Estimated by a model fitted to DFT

## baddeleyite-type HfO2, Fe_Hf-H_i pair
ML-HSE06 results
remark: shallow levels aren't counted
0/-1 level, VBM-referenced: 2.86 eV